Surrogate-model predictions

compound	functional	remark	W_sep [J/m²]
ilmenite-type CaSnO3(0001) covered by orthorhombic PtF4(100)	ML-r²SCAN+rVV10	-	1.38
Pm-3m Ba3SnO(111) on Im-3m W(110)	ML-r²SCAN+rVV10	-	2.25
orthorhombic ZnSiN2(100) covered by cubic TmMg(100)	ML-r²SCAN+rVV10	this method failed a lab check: work of separation	2.97
R-3m ScAlCO(01-12) on P-421m BaS3(001)	ML-r²SCAN+rVV10	-	1.32
tetragonal CuAu(110) covered by TiSi2(001) (Fddd)	ML-r²SCAN+rVV10	-	2.83
rhombohedral La2GeI2(0001) covered by orthorhombic RuP2(001)	ML-r²SCAN+rVV10	-	0.46
bcc Na(110) covered by cubic Sc3InN(110)	ML-r²SCAN+rVV10	-	0.87
tetragonal LaOCl(001) covered by Pu2C3-type Y2C3(100)	ML-r²SCAN+rVV10	this method failed a lab check: work of separation	0.73
TaN(11-20) (P-62m) covered by cubic SrPd2(111)	ML-r²SCAN+rVV10	-	2.14
P63/mmc Ti2AlC(0001) on I4/mmm Ba4As2O(001)	ML-r²SCAN+rVV10	this method failed a lab check: work of separation	1.56
Fm-3m YH2(111) on Pnma CuSbS2(001)	ML-r²SCAN+rVV10	this method failed a lab check: work of separation	2.07
hcp Er(10-10) covered by trigonal Ti3O(0001)	ML-r²SCAN+rVV10	-	3.24
tetragonal Cu2CdSiTe4(001) covered by cubic YH2(110)	ML-r²SCAN+rVV10	this method failed a lab check: work of separation	1.34
rhombohedral Ba2PCl(0001) covered by tetragonal Ga2Te5(100)	ML-r²SCAN+rVV10	-	0.43
orthorhombic Pd3S(001) covered by α-V3S(110)	ML-r²SCAN+rVV10	-	2.92
orthorhombic Sb2S3(100) covered by orthorhombic ScGe2(001)	ML-r²SCAN+rVV10	this method failed a lab check: work of separation	1